melt-quenched amorphous SiAlON (23.1 at.% Si, 18.2 at.% Al, 29.4 at.% O and 29.4 at.% N) by ML-r2SCAN with HSE06's shift (remark: a learned potential made the glass; this method failed a lab check) => estimated band gap energy by the Tauc method 5.06 eV
amorphous Al17Ge3Se80 by ML-r2SCAN with HSE06's shift (remark: a learned potential made the glass; this method failed a lab check) => estimated band gap energy by the Tauc method 1.50 eV
melt-quenched amorphous boron tellurium zirconium oxide (B₀.₆₇Te₀.₂₇Zr₀.₀₆O₁.₆₆₅) by ML-r2SCAN with HSE06's shift (remark: a learned potential made the glass; this method failed a lab check) => estimated band gap energy by the Tauc method 4.19 eV
melt-quenched amorphous Si-Ta-O (cation ratio Si:Ta = 92:8) by ML-r2SCAN with HSE06's shift (remark: a learned potential made the glass; this method failed a lab check) => estimated band gap energy by the Tauc method 6.15 eV
melt-quenched amorphous SiBHfON (27.2 at.% Si, 11.7 at.% B, 2.9 at.% Hf, 19.2 at.% O and 39 at.% N) by ML-r2SCAN with HSE06's shift (remark: a learned potential made the glass; this method failed a lab check) => estimated band gap energy by the Tauc method 4.14 eV
melt-quenched amorphous Te-Se-P-Ge (36 at.% Se, 12 at.% P and 4 at.% Ge, balance Te) by ML-r2SCAN with HSE06's shift (remark: a learned potential made the glass; this method failed a lab check) => estimated band gap energy by the Tauc method 0.79 eV
amorphous Hf68Zr18La14 oxide by ML-r2SCAN with HSE06's shift (remark: a learned potential made the glass; this method failed a lab check) => estimated band gap energy by the Tauc method 5.37 eV
melt-quenched amorphous Se-Ti-Ge-Sb (29 at.% Ti, 23 at.% Ge and 10 at.% Sb, balance Se) by ML-r2SCAN with HSE06's shift (remark: a learned potential made the glass; this method failed a lab check) => estimated band gap energy by the Tauc method 1.47 eV